ML estimates for possibly hypothetical materials:

ML-DFT (r2SCAN) predicts that CuNbO3 (C2/m, no. 12) (temperature: 300) has a mean lattice thermal conductivity with one isotope of each element at 300 K by the Boltzmann equation in r2SCAN of 2.18 W/(m K).
ML-r2SCAN+rVV10 gives FrYSe2 (R-3m, no. 166) (at T = 300 K) an isotopically pure lattice thermal conductivity of 2.84 W/(m K).
ML-DFT (r2SCAN) gives Li4ScAl3C4 (F-43m, no. 216) (temperature: 300) a mean lattice thermal conductivity with one isotope of each element at 300 K by the Boltzmann equation in r2SCAN of 18.3 W/(m K).
ML-DFT (r2SCAN) gives Ca2PN3 (P-1) (at 300 K) an isotopically pure lattice thermal conductivity of 4.0 W/(m K).
ML-r2SCAN+rVV10 predicts that UO2(HSO4)2 (P21/c) has a mean lattice thermal conductivity with one isotope of each element at 300 K by the Boltzmann equation in r2SCAN of 1.14 W/(m K).
ML-DFT (r2SCAN) gives Zn2GaO2P (P3m1, no. 156) (temperature: 300) a mean lattice thermal conductivity with one isotope of each element at 300 K by the Boltzmann equation in r2SCAN of 25.6 W/(m K).
ML-r2SCAN+rVV10 gives Hg2ZrSe2S2 (Imm2, no. 44) (at T = 300 K) an isotopically pure lattice thermal conductivity of 0.74 W/(m K).
ML-DFT (r2SCAN) predicts that BaSnV2O8 (C2/c) (at 300 K) has an isotopically pure lattice thermal conductivity of 1.53 W/(m K).
ML-r2SCAN+rVV10 predicts that GaCON (Pca21) (at 300 K) has an isotopically pure lattice thermal conductivity of 5.6 W/(m K).
ML-r2SCAN+rVV10 gives Zn3Se2S (Cc) a mean lattice thermal conductivity with one isotope of each element at 300 K by the Boltzmann equation in r2SCAN of 15.9 W/(m K).
ML-DFT (r2SCAN) gives LaAl6In2AgO14 (P-1, no. 2) a mean lattice thermal conductivity with one isotope of each element at 300 K by the Boltzmann equation in r2SCAN of 3.5 W/(m K).
ML-r2SCAN+rVV10 predicts that Zr2MnTeSe4 (Pmn2_1, no. 31) (at T = 300 K) has an isotopically pure lattice thermal conductivity of 2.08 W/(m K).